* Ba3In7Si7Ge8P11 (space group Pmm2): ML-HSE06+D3 formation energy -0.33 eV per atom
* AlFSe (space group I-4m2, #119): ML-r²SCAN formation energy -2.16 eV per atom